Within ML-r2SCAN meta-GGA, the (111) surface of Ca1 Ir1 O4 (space group C2/c) (from the bulk band edges) is found to have an ionization energy of 6.4 eV.
Within ML-r2SCAN+rVV10, the (301) surface of FrNaI3 (space group I4/mmm) (from the bulk band edges) is found to have an ionization energy of 5.9 eV.
Within ML-r2SCAN+rVV10, the (110) surface of Al1 Cr1 Hf1 Ru1 (space group F-43m) (from the bulk band edges) is found to have an ionization energy of 4.3 eV.
Within ML-r2SCAN+U, the (31-42) surface of B6 Ba6 Bi1 Fe1 O18 (space group R-3) (from the bulk band edges) is found to have an ionization energy of 5.0 eV.
Within ML-r2SCAN meta-GGA, the (010) surface of Ge1 O3 Sr2 (space group P21/c) (from the bulk band edges) is found to have an ionization energy of 3.7 eV.
The (101) surface of C1 Cs1 N1 O1 (space group Pnma) (from the bulk band edges) was studied in ML-r2SCAN+rVV10, where its ionization energy equals 5.5 eV.
Within ML-r2SCAN+rVV10, the (010) surface of AgCuGeS3 (space group Cc) (from the bulk band edges) is found to have an ionization energy of 5.3 eV.
Within ML-r2SCAN+U, the (010) surface of CoAs2O6 (space group C2/m) (from the bulk band edges) is found to have an ionization energy of 7.9 eV.
The (001) surface of C9H7FeO4 (space group P-1) (from the bulk band edges) was studied in ML-r2SCAN+rVV10, where its ionization energy equals 4.8 eV.
Within ML-HSE06 hybrid DFT, the (210) surface of Br5 S3 Sb3 Sr1 (space group Pm) (from the bulk band edges) is found to have an ionization energy of 6.3 eV.
The (010) surface of CoSbSe (space group Pbca) (from the bulk band edges) was studied in ML-HSE06 hybrid DFT, where its ionization energy equals 5.5 eV.
Within ML-r2SCAN meta-GGA, the (20-1) surface of Ga4 Mg1 O7 (space group C2/c) (from the bulk band edges) is found to have an ionization energy of 7.9 eV.
Within ML-r2SCAN meta-GGA, the (001) surface of H4 I4 Mg3 O6 Sn3 (space group I-4m2) (from the bulk band edges) is found to have an ionization energy of 5.6 eV.
The (101) surface of Cu2 O3 Ra1 (space group Cmmm) (from the bulk band edges) was studied in ML-HSE06 hybrid DFT, where its ionization energy equals 4.8 eV.
The (041) surface of Mn2 O5 Y1 (space group Pbam) (from the bulk band edges) was studied in ML-HSE06 hybrid DFT, where its ionization energy equals 6.9 eV.
Within ML-HSE06 hybrid DFT, the (100) surface of Cd3 O12 Sn4 Sr1 (space group Pnma) (from the bulk band edges) is found to have an ionization energy of 7.3 eV.